1. Ca4Zn3Co3As4O4 (space group P-1): ML-DFT-HSE06 formation energy -1.4 eV per atom
2. ScRuGa (space group P-62m), neutral vacancy on the Sc sublattice, Sc-rich conditions: ML-DFT-r2SCAN formation energy 3.6 eV
3. Zr3O (10-11) [R-3c] with a CuAl (11-2) [C2/m] overlayer: ML-r2SCAN+rVV10 (remark: this method failed a lab check) work of separation 3.3 J/m²
4. KTh2P3 (space group P-3m1), (0001) facet: ML-r2SCAN+rVV10 surface energy 0.6 J/m²
5. F-43m AlP(110) on P21/c BaO2H2(001): ML-r2SCAN+rVV10 with HSE06 band edges valence offset (film less substrate) 2.4 eV
6. K0.5Ag0.5SbO3/SrZr0.25Hf0.75O3 on GdScO3(001): an ML model of a dielectric-dependent hybrid with spin–orbit coupling (remark: this method failed a lab check) hole barrier from the first layer into the second 0.8 eV
7. amorphous Zn38Ga30Sn18W14 oxide: ML-r2SCAN+rVV10 (remark: a learned potential made the glass) formation energy -1.9 eV/atom
8. CsRb2AgS2 (space group Pnnm): ML-r2SCAN+rVV10 hole mass 4 m_e
9. Sc5Pd4Ga (space group P4/mmm): ML-DFT-r2SCAN formation energy -0.9 eV per atom
10. CrTa2Se2S4 (space group P3m1), neutral vacancy on the S sublattice, S-rich conditions: ML-r2SCAN+rVV10 formation energy 2.6 eV
11. Rb2KUBr6 (space group Fm-3m): ML-r2SCAN+U formation energy -1.9 eV per atom
12. SrLaAuSe2As (space group P-1): ML-DFT-HSE06 electronic permittivity 9